Machine-learning estimates, not calculations

P63/mmc Ti2AlN(0001) on I4/mmm MoSi2(110) by ML-r2SCAN+rVV10 => ideal work of separation (W_sep) 5.06 J m⁻²
discandium carbide (0001) on RbErO2(0001) by ML-r2SCAN+rVV10 (remark: this method failed a lab check: work of separation) => ideal work of separation (W_sep) 0.38 J m⁻²
Fm-3m Ac(110) on Cmcm Hf3AlN(001) by ML-r2SCAN+rVV10 => ideal work of separation (W_sep) 2.19 J m⁻²
ditungsten carbide (101) on LiPd(10-11) by ML-r2SCAN+rVV10 => ideal work of separation (W_sep) 3.11 J m⁻²